single-layer SnS2 in contact with RhTe2
functional: ML-r2SCAN+rVV10
rigid work of separation: 0.26 J m⁻²

Hf-Al-Zr-Zn-O glass (cation ratio Hf:Al:Zr:Zn = 54:18:17:11)
functional: ML-r2SCAN+rVV10
remark: a learned potential made the glass
formation energy per atom (E_form): -3.47 eV per atom

C15H22O2 (C2, No. 5), substitutional Co on the C site (Co_{C})
functional: ML-DD-RSH-CAM
remark: further charges may be stable
ε(+/0) − E_v: 2.31 eV

cubic K2PtCl6(110) with a hexagonal PtSb(10-10) overlayer
functional: ML-r2SCAN+rVV10 with HSE06 band edges
remark: this method failed a lab check
Schottky barrier height for electrons: 0.35 eV

Zr2P4O11F6 (C2/m)
functional: ML-r2SCAN+rVV10
K_0: 25.5 GPa

ordered Y2Te1.5S1.5 (R3m, No. 160), Te vacancy (V_{Te})
functional: ML-DD-RSH-CAM
remark: further charges may be stable
ε(+/0) − E_v: 1.67 eV

Ga2AsSb(110)–VSn2 interface
functional: ML-r²SCAN
specific interface energy γ_i: 0.72 J m⁻²

barium orthotitanate (I4/mmm, No. 139)
functional: ML-G0W0 with spin-orbit coupling
predicted band-gap energy: 3.72 eV